Machine-learning estimates, not calculations

{"compound": "wurtzite GaN", "space_group": "P63mc", "system": "Y on Ga's site next to interstitial K", "method": "ML-predicted HSE06", "complex binding energy (energy cost of separating the pair) for Y_Ga⁰ + K_i⁺ ⇌ (Y_Ga–K_i)⁺ [eV]": 0.11}